Estimates from a network trained on simulations.

crystal & functional & remark & estimated band gap energy by the Tauc method [eV] \\
\hline
non-crystalline Zr37As33S30 & ML-r²SCAN with HSE06's shift & a learned potential made the glass; this method failed a lab check & 2.10 \\
non-crystalline Hf0.74Ba0.18Nb0.08O1.47N0.26 & ML-r²SCAN with HSE06's shift & a learned potential made the glass; this method failed a lab check & 3.85 \\
non-crystalline BaO-doped SiO2 (7 mol% BaO) & ML-r²SCAN with HSE06's shift & a learned potential made the glass; this method failed a lab check & 7.01 \\
amorphous Sb7As9Te84 & ML-r²SCAN with HSE06's shift & a learned potential made the glass; this method failed a lab check & 0.50 \\
non-crystalline Hf0.4Al0.41Si0.19O1.03N0.51 & ML-r²SCAN with HSE06's shift & a learned potential made the glass; this method failed a lab check & 4.16 \\
non-crystalline ZrO2-doped Ga2O3 (21.4 mol% ZrO2) & ML-r²SCAN with HSE06's shift & a learned potential made the glass; this method failed a lab check & 3.83 \\
amorphous Si74La26 oxynitride with 34% N & ML-r²SCAN with HSE06's shift & a learned potential made the glass; this method failed a lab check & 4.91 \\
amorphous Te60Mo35Lu5 oxide & ML-r²SCAN with HSE06's shift & a learned potential made the glass; this method failed a lab check & 3.55 \\
non-crystalline Ta2O5-CaO (48.5 mol% CaO, balance Ta2O5) & ML-r²SCAN with HSE06's shift & a learned potential made the glass; this method failed a lab check & 4.89 \\
amorphous Si59Ca22Ti19 oxide & ML-r²SCAN with HSE06's shift & a learned potential made the glass; this method failed a lab check & 4.64 \\
non-crystalline SiO2-La2O3-Al2O3 (21.9 mol% La2O3 and 7.1 mol% Al2O3, balance SiO2) & ML-r²SCAN with HSE06's shift & a learned potential made the glass; this method failed a lab check & 6.49 \\
amorphous Fe37P32Al31 oxynitride with 21% N & ML-r²SCAN with HSE06's shift & a learned potential made the glass; this method failed a lab check & 4.35 \\
non-crystalline As40S39Sn21 & ML-r²SCAN with HSE06's shift & a learned potential made the glass; this method failed a lab check & 0.92 \\
amorphous Hf38Si37Zr25 oxide & ML-r²SCAN with HSE06's shift & a learned potential made the glass; this method failed a lab check & 5.58 \\
non-crystalline Te52Ga23Zr17Ta8 & ML-r²SCAN with HSE06's shift & a learned potential made the glass; this method failed a lab check & 1.27 \\
non-crystalline MgO/Nb2O5-doped Na2O (5.8 mol% MgO and 3.9 mol% Nb2O5) & ML-r²SCAN with HSE06's shift & a learned potential made the glass; this method failed a lab check & 3.08 \\
amorphous Si88Al12 oxynitride with 43% N & ML-r²SCAN with HSE06's shift & a learned potential made the glass; this method failed a lab check & 5.34 \\
non-crystalline Se58Si25Sb9Zr8 & ML-r²SCAN with HSE06's shift & a learned potential made the glass; this method failed a lab check & 1.88 \\
amorphous Al56Zr29Hf15 oxide & ML-r²SCAN with HSE06's shift & a learned potential made the glass; this method failed a lab check & 5.49 \\
amorphous Te76Mg24 oxide & ML-r²SCAN with HSE06's shift & a learned potential made the glass; this method failed a lab check & 3.71 \\
amorphous Hf45Ca30Y25 oxide & ML-r²SCAN with HSE06's shift & a learned potential made the glass; this method failed a lab check & 5.49 \\
non-crystalline Ge34S34As32 & ML-r²SCAN with HSE06's shift & a learned potential made the glass; this method failed a lab check & 0.98 \\
non-crystalline Se45Ge33Te22 & ML-r²SCAN with HSE06's shift & a learned potential made the glass; this method failed a lab check & 0.99 \\
non-crystalline SiO2-GeO2 (38 mol% GeO2, balance SiO2) & ML-r²SCAN with HSE06's shift & a learned potential made the glass; this method failed a lab check & 5.81 \\